Calculated results with some random noise added

diamond cubic Si, (V_Si + Sn_Si) complex by approximate HSE06 → binding energy for (Sn_Si–V_Si)⁰ formed from Sn_Si⁰ + V_Si⁰ (energy cost of separating the pair) 0.8 eV